1. LaTi8Tb7O16(O2)8 (space group Cm): ML-r²SCAN shear modulus of elasticity 62 GPa
2. Mn11Sb2O16 (space group C2/m): ML-r²SCAN+U shear modulus of elasticity 48.6 GPa
3. MnCu2Bi4Sb2Se12 (space group Cmcm): ML-r²SCAN shear modulus of elasticity 19.4 GPa
4. IrAu2Zn6 (space group C2/m): ML-r²SCAN shear modulus of elasticity 40.9 GPa
5. PtSi3S6 (space group P-31c): ML-r²SCAN shear modulus of elasticity 13.6 GPa
6. ClH4In(C2O4)2·2H2O (space group P6_222): ML-r²SCAN+rVV10 shear modulus of elasticity 10.8 GPa
7. AcCaCdAl2 (space group I-4m2): ML-r²SCAN shear modulus of elasticity 31.8 GPa
8. Mg3V4(NO4)6 (space group P-1): ML-r²SCAN+U shear modulus of elasticity 33.3 GPa
9. Ti3Be3Nb3B8 (space group I-4m2): ML-r²SCAN shear modulus of elasticity 226 GPa
10. SrMgPtZn2 (space group Imm2): ML-r²SCAN shear modulus of elasticity 23.9 GPa
11. Li5Fe3Sb2O10 (space group P1): ML-r²SCAN+U shear modulus of elasticity 51 GPa
12. MoPt9Al2 (space group P4/mmm): ML-r²SCAN shear modulus of elasticity 98 GPa
13. Y3HgS2 (space group P-3m1): ML-r²SCAN+rVV10 shear modulus of elasticity 40.5 GPa
14. AgTe3Mo4AsRu (space group P-6m2): ML-r²SCAN shear modulus of elasticity 31.9 GPa
15. Hf9Zr3ZnAu3 (space group P6_3mc): ML-r²SCAN shear modulus of elasticity 54 GPa
16. LaCu3As2 (space group C2/m): ML-r²SCAN shear modulus of elasticity 38.5 GPa